Predictions of a model fitted to DFT for real and hypothetical materials (not calculations).

| compound | symmetry | system | theory | energy to exchange two nearby atoms [eV] |
|---|---|---|---|---|
| Mg4Rh3Ag | R-3m, rhombohedral | Mg and Rh on each other's sites, charge: 0 | ML-DFT-r2SCAN | 1.21 |
| Hg4CdTe5 | R3m | Hg and Cd on each other's sites, charge: 0 | ML-r²SCAN+rVV10 | -0.05 |
| Mg5In3 | Cmmm | In and Mg on each other's sites, charge: 0 | ML-DFT-r2SCAN | 0.24 |
| Tc5Al6 | Immm, orthorhombic | Al and Tc on each other's sites, charge: 0 | ML-DFT-r2SCAN | 0.79 |
| LaPt2Si2 | P4/nmm, tetragonal | Si and Pt on each other's sites, charge: 0 | ML-DFT-r2SCAN | 1.22 |
| Mg2Ga4SiS6 | Pa-3, cubic | Si and Ga on each other's sites, charge: 0 | ML-DFT-r2SCAN | 0.80 |
| Y2AlN | P63/mmc, hexagonal | Al and Y on each other's sites, charge: 0 | ML-DFT-r2SCAN | 2.97 |
| magnesium metastannate | R-3, rhombohedral | Sn and Mg on each other's sites, charge: 0 | ML-DFT-r2SCAN | 1.35 |